ML estimates for materials that may not exist (not simulated directly):

Within ML-PBE0, LaZrTaO₆ [P312] is found to have an ε(0) of 25.9.